Surrogate-model predictions

formula & symmetry & system & functional & remark & transition level above valence band (+1/0) [eV] \\
\hline
hafnium dioxide (HfO$_2$) & Pca2$_1$ & yttrium-potassium pair (Y$_\text{Hf}$–K$_\text{i}$) & ML-predicted HSE06 & shallow levels aren't counted & 0.47 \\